These calculated values have been blurred a little, so none is exact

3C-SiC in F-43m, B on Si's site next to O on C's site by approximate DFT-HSE06 => binding energy (positive if they attract) (B_Si(-1) + O_C(+2) → B_Si–O_C(+1)) 2.81 eV
HfO2 in Pca21, Si on Hf's site next to interstitial H by approximate DFT-HSE06 => binding energy (positive if they attract) (Fermi level at the host's own trapped hole's level) 0 eV
wurtzite GaN in P63mc, interstitial F next to interstitial F by approximate DFT-HSE06 (remark: F_i can rearrange into a lower defect) => binding energy (positive if they attract) (F_i(-1) + F_i(0) → F_i–F_i(-1)) 1.34 eV
silicon, N on a lattice site adjacent to Ga on a lattice site (NSi–GaSi) by approximate DFT-HSE06 => binding energy (positive if they attract) (Fermi level at mid-gap) 1.11 eV
monoclinic zirconium dioxide, O monovacancy adjacent to a N atom occupying an O lattice site (VO–NO) by approximate DFT-HSE06 => binding energy (positive if they attract) (N_O(-1) + v_O(0) → N_O–v_O(-1)) -0.16 eV
beta-silicon nitride in P6₃/m, N monovacancy adjacent to a Ge atom occupying a Si lattice site (VN–GeSi) by approximate DFT-HSE06 => binding energy (positive if they attract) (between neutral defects) 1.44 eV
2H-MoS2 in P63/mmc, Se on S's site next to a vacancy of Mo by approximate DFT-HSE06 => binding energy (positive if they attract) (between neutral defects) -0.01 eV
aluminum nitride, N monovacancy adjacent to an O atom occupying a N lattice site (VN–ON) by approximate DFT-HSE06 => binding energy (positive if they attract) (O_N(0) + v_N(-1) → O_N–v_N(-1)) 1.58 eV
zinc-blende AlAs in F-43m, O on As's site next to Si on Al's site by approximate DFT-HSE06 => binding energy (positive if they attract) (Fermi level at the valence band's top) -0.8 eV
C-type yttria, Y monovacancy adjacent to a Hf atom occupying an Y lattice site (VY–HfY) by approximate DFT-HSE06 (remark: the host may rearrange around Hf_Y–v_Y(+1)) => binding energy (positive if they attract) (Hf_Y(+1) + v_Y(0) → Hf_Y–v_Y(+1)) 0.27 eV
gallium arsenide, Te atom occupying an As lattice site adjacent to a S atom occupying an As lattice site (TeAs–SAs) by approximate DFT-HSE06 (remark: the host may rearrange around S_As–Te_As(0)) => binding energy (positive if they attract) (S_As(+1) + Te_As(+1) + 2 e⁻ → S_As–Te_As(0)) -0.33 eV
zinc-blende InP in F-43m, O on P's site next to Se on P's site by approximate DFT-HSE06 (remark: the host may rearrange around O_P–Se_P(0)) => binding energy (positive if they attract) (between neutral defects) 0.67 eV
CuAu-I ordered In₀.₅Ga₀.₅As in P-4m2, Te atom occupying an As lattice site adjacent to a Te atom occupying an As lattice site (TeAs–TeAs), modeled as an ordered alloy by approximate DFT-HSE06 => binding energy (positive if they attract) (between neutral defects) -0.3 eV
zinc-blende ZnS, Al atom occupying a Zn lattice site adjacent to an Ag atom occupying a Zn lattice site (AlZn–AgZn) by approximate DFT-HSE06 => binding energy (positive if they attract) (Fermi level at the conduction band's bottom) 0.18 eV
α-quartz SiO2 in P3221, C on Si's site next to a vacancy of Si by approximate DFT-HSE06 (remark: C_Si–v_Si(-2) has rearranged away from the named sites; the host may rearrange around C_Si–v_Si(-2); C_Si–v_Si(-2) may not be converged; C_Si–v_Si can rearrange into a lower defect; the host may rearrange around v_Si(-2)) => binding energy (positive if they attract) (C_Si(0) + v_Si(-2) → C_Si–v_Si(-2)) 1.45 eV
C in Fd-3m, Be on C's site next to P on C's site by approximate DFT-HSE06 => binding energy (positive if they attract) (Be_C(-1) + P_C(+1) → Be_C–P_C(0)) 1.54 eV
IGZO in P2/m, O monovacancy adjacent to a Ga monovacancy (VO–VGa), modeled as an ordered alloy by approximate DFT-HSE06 (remark: v_Ga(-2) can rearrange into a lower defect; v_Ga can rearrange into a lower defect) => binding energy (positive if they attract) (v_Ga(-2) + v_O(+2) → v_Ga–v_O(0)) 2.43 eV
alpha-aluminum oxide in R-3c, Mg atom occupying an Al lattice site adjacent to a Ga atom occupying an Al lattice site (MgAl–GaAl) by approximate DFT-HSE06 (remark: some electrons of Ga_Al–Mg_Al(-3) may be the host's own; some electrons of Ga_Al(-2) may be the host's own) => binding energy (positive if they attract) (Ga_Al(-2) + Mg_Al(-1) → Ga_Al–Mg_Al(-3)) -0.74 eV
beta-gallium(III) oxide in C2/m, Li atom occupying a Ga lattice site adjacent to a F atom occupying an O lattice site (LiGa–FO) by approximate DFT-HSE06 => binding energy (positive if they attract) (between neutral defects) 4.5 eV
zinc oxide, Zn self-interstitial adjacent to a Na atom occupying a Zn lattice site (Znᵢ–Na_Zn) by approximate DFT-HSE06 (remark: Na_Zn–Zn_i(+1) has rearranged away from the named sites; a level of Na_Zn may be missing) => binding energy (positive if they attract) (Fermi level at the valence band's top) 2.2 eV
hexagonal La2O3 in P-3m1, Sr on La's site next to a vacancy of La by approximate DFT-HSE06 => binding energy (positive if they attract) (Fermi level at mid-gap) -0.09 eV
hexagonal germania, H interstitial adjacent to a Hf atom occupying a Ge lattice site (Hᵢ–Hf_Ge) by approximate DFT-HSE06 => binding energy (positive if they attract) (Hf_Ge(0) + H_i(+1) → Hf_Ge–H_i(+1)) 0.24 eV
zircon-type hafnium silicate, La atom occupying a Hf lattice site adjacent to a La atom occupying a Hf lattice site (LaHf–LaHf) by approximate DFT-HSE06 => binding energy (positive if they attract) (La_Hf(0) + La_Hf(+1) → La_Hf–La_Hf(+1)) -0.06 eV
BN in F-43m, S on N's site next to a vacancy of B by approximate DFT-HSE06 => binding energy (positive if they attract) (S_N(+1) + v_B(0) → S_N–v_B(+1)) 2.27 eV